Approximate values from a learned model for known or invented materials.

Crystal; Space group; Case; Functional; Result
IrCrHoO6; Cm, No. 8; at 300 K; ML-r²SCAN+U; isotopically pure lattice thermal conductivity 8.6 W/(m K)
ZnB6N6; Cm, No. 8; at 300 K; ML-r2SCAN; isotopically pure lattice thermal conductivity 56 W/(m K)
TlC4N4H2; C2/c, No. 15; at 300 K; ML-r2SCAN; isotopically pure lattice thermal conductivity 0.72 W/(m K)
GdY17Ga6O36; Cm; at 300 K; ML-r2SCAN; isotopically pure lattice thermal conductivity 7.4 W/(m K)
Cu2ZrS4O15; Pnna, No. 52; at 300 K; ML-r2SCAN; isotopically pure lattice thermal conductivity 0.94 W/(m K)
Na2S2O7; P-1, No. 2; at 300 K; ML-r2SCAN; isotopically pure lattice thermal conductivity 1.00 W/(m K)
GaSrCaGeN; P2_1/m, No. 11; at 300 K; ML-r²SCAN+rVV10; isotopically pure lattice thermal conductivity 4.0 W/(m K)
SrBaTe2; R-3m, No. 166; at 300 K; ML-r²SCAN+rVV10; isotopically pure lattice thermal conductivity 6.3 W/(m K)
NaSbO3; R-3; -; ML-r2SCAN; mean lattice thermal conductivity with one isotope of each element at 300 K by the Boltzmann equation in r2SCAN 9.0 W/(m K)
ZnHgSe2; C2/c, No. 15; -; ML-r²SCAN+rVV10; mean lattice thermal conductivity with one isotope of each element at 300 K by the Boltzmann equation in r2SCAN 1.15 W/(m K)
UNa2Br2Cl2O2; P-1, No. 2; at 300 K; ML-r²SCAN+rVV10; isotopically pure lattice thermal conductivity 0.55 W/(m K)
NpInRb2O6; Fm-3m, No. 225; at 300 K; ML-r2SCAN; isotopically pure lattice thermal conductivity 5.9 W/(m K)
WCaSrBaO6; C2, No. 5; -; ML-r2SCAN; mean lattice thermal conductivity with one isotope of each element at 300 K by the Boltzmann equation in r2SCAN 1.57 W/(m K)
MnSrTeO6; P312, No. 149; -; ML-r2SCAN; mean lattice thermal conductivity with one isotope of each element at 300 K by the Boltzmann equation in r2SCAN 10.3 W/(m K)
Sc3AgSnS7; P63; at 300 K; ML-r2SCAN; isotopically pure lattice thermal conductivity 1.41 W/(m K)
PbI2O6; Pbcn, No. 60; temperature: 300; ML-r2SCAN; mean lattice thermal conductivity with one isotope of each element at 300 K by the Boltzmann equation in r2SCAN 1.16 W/(m K)
SnGa2CaAs4; I-42m, No. 121; -; ML-r2SCAN; mean lattice thermal conductivity with one isotope of each element at 300 K by the Boltzmann equation in r2SCAN 2.41 W/(m K)
KGaSiSe4; P21; at 300 K; ML-r²SCAN+rVV10; isotopically pure lattice thermal conductivity 0.81 W/(m K)
ZnSeS2; Ama2, No. 40; -; ML-r²SCAN+rVV10; mean lattice thermal conductivity with one isotope of each element at 300 K by the Boltzmann equation in r2SCAN 3.6 W/(m K)
Sn2GaAlRb2Ge2P8; I-42m, No. 121; temperature: 300; ML-r²SCAN+rVV10; mean lattice thermal conductivity with one isotope of each element at 300 K by the Boltzmann equation in r2SCAN 4.3 W/(m K)
TiMgTeO6; P312, No. 149; temperature: 300; ML-r2SCAN; mean lattice thermal conductivity with one isotope of each element at 300 K by the Boltzmann equation in r2SCAN 6.8 W/(m K)
Li3As; P6_3/mmc, No. 194; -; ML-r²SCAN+rVV10; mean lattice thermal conductivity with one isotope of each element at 300 K by the Boltzmann equation in r2SCAN 3.5 W/(m K)
Ga5P3Se3; Cc, No. 9; -; ML-r²SCAN+rVV10; mean lattice thermal conductivity with one isotope of each element at 300 K by the Boltzmann equation in r2SCAN 13.2 W/(m K)
CdMg7SeS7; F-43m, No. 216; at 300 K; ML-r2SCAN; isotopically pure lattice thermal conductivity 13.7 W/(m K)